Estimates, from a fitted model

# ML-estimated average atomic volume [Å³]; ML-estimated bulk modulus [GPa]; ML-estimated formation enthalpy [eV/atom]; ML-estimated highest optical phonon frequency [THz]; ML-estimated θ_D [kelvin]
CdH₄N₂ 10.3 30.8 -0.15 97 317
BaTi₂Te₂O₆H₆ 14.7 27.5 -1.70 76 257
Ba₁₀As₆SO₂₄ 17.7 63 -2.58 28 304
KCoF4 14.2 44.6 -2.52 17 340
K₃TiH₂SeO₅F₅ 14.4 27.3 -2.25 51 287
CuH₅C₅IClY₂ (P2₁/c, No. 14) 14.6 24.9 -0.54 95 261
CsLa₂AgS₄ (cesium lanthanum silver sulfide) 28 44.1 -1.89 8.7 222
CuC₁₀N₃F₂₀ 12.7 11.1 -1.35 54 221